Formula  Symmetry  System  Method  Surface energy σ [J m⁻²]
K3Cu3Sb2  R-3m  (0001) surface  ML-r2SCAN+rVV10  0.31